Estimates for ideal, clean interfaces

## TiO2(100) (P42/mnm) grown on YNiSb(100)
ML-predicted r²SCAN+rVV10 results
work of separation per unit area: 1.55 J m⁻²

## NiSb(0001) grown on Ge(100)
ML-predicted r²SCAN+rVV10 results
remark: this method failed a lab check: work of separation
work of separation per unit area: 2.82 J m⁻²

## Fd-3m LuIr2(110) on Pnma NdRhO3(100)
ML-predicted r²SCAN+rVV10 results
remark: this method failed a lab check: work of separation
work of separation per unit area: 3.96 J m⁻²

## CaZn2As2(0001) grown on ZnO2H2(001)
ML-predicted r²SCAN+rVV10 results
work of separation per unit area: 0.91 J m⁻²

## Pm-3m TmIn3(111) on Im-3m Nb(100)
ML-predicted r²SCAN+rVV10 results
work of separation per unit area: 2.82 J m⁻²

## Immm Na2PtO2(001) on P213 RuSi(100)
ML-predicted r²SCAN+rVV10 results
work of separation per unit area: 1.1 J m⁻²

## F-43m ErAuSn(110) on Fm-3m NaF(100)
ML-predicted r²SCAN+rVV10 results
work of separation per unit area: 0.7 J m⁻²

## YSb(100) grown on hexagonal La(0001)
ML-predicted r²SCAN+rVV10 results
work of separation per unit area: 1.57 J m⁻²

## cubic C(110) grown on NaAlF4(010)
ML-predicted r²SCAN+rVV10 results
work of separation per unit area: 0.31 J m⁻²

## P6/mmm LaGa2(10-11) on P213 PtAl(110)
ML-predicted r²SCAN+rVV10 results
work of separation per unit area: 2.6 J m⁻²

## Co2Si(101) grown on Cs(110)
ML-predicted r²SCAN+rVV10 results
work of separation per unit area: 1.09 J m⁻²

## Fm-3m Ir(100) on I4/m Ta4N5(100)
ML-predicted r²SCAN+rVV10 results
work of separation per unit area: 4.28 J m⁻²

## Cu(100) grown on orthorhombic SrZrO3(101)
ML-predicted r²SCAN+rVV10 results
remark: this method failed a lab check: work of separation
work of separation per unit area: 1.39 J m⁻²

## CuAu3(100) grown on Ru(0001)
ML-predicted r²SCAN+rVV10 results
work of separation per unit area: 3.59 J m⁻²

## ScB12(111) grown on TiW(111) [bcc (111)]
ML-predicted r²SCAN+rVV10 results
work of separation per unit area: 5.66 J m⁻²

## cubic CdSe(100) grown on CuPN2(101)
ML-predicted r²SCAN+rVV10 results
work of separation per unit area: 1.4 J m⁻²